InxAl1−xN (x = 0.25)/indium nitride heterostructure (substrate: Al0.9375Ga0.0625N(0001)); ML-HSE06 + SOC (remark: this method failed a lab check); conduction band offset (InN relative to In0.25Al0.75N): -1.31 eV
Si0.8125Ge0.1875/Si0.625Ge0.375 on Si0.65625Ge0.34375(001); ML-HSE06 + SOC (remark: this method failed a lab check); conduction band offset (Si0.625Ge0.375 relative to Si0.8125Ge0.1875): 0.17 eV
Si0.1875Ge0.8125/Si0.46875Ge0.40625Sn0.125 on Ge(110); ML-HSE06 + SOC (remark: this method failed a lab check); conduction band offset (Si0.46875Ge0.40625Sn0.125 relative to Si0.1875Ge0.8125): -0.12 eV
GaAs0.3125Sb0.6875/Zn0.375Cd0.0625Mg0.5625S0.75Se0.125Te0.125 on AlAs0.8125Sb0.1875(001); ML-HSE06 + SOC (remark: this method failed a lab check); conduction band offset (Zn0.375Cd0.0625Mg0.5625S0.75Se0.125Te0.125 relative to GaAs0.3125Sb0.6875): 0.12 eV